Surrogate-model predictions

crystal, case, method, remark, (2+/+) defect level below the bottom of the conduction band [eV]
α-quartz silica, iodine–carbon complex (IO–CO), estimated HSE06, shallow levels aren't counted, 6.22
c-indium oxide, nickel–silicon complex (Ni_{i}–Si_{O}), ML-estimated HSE06, shallow levels aren't counted, 0.96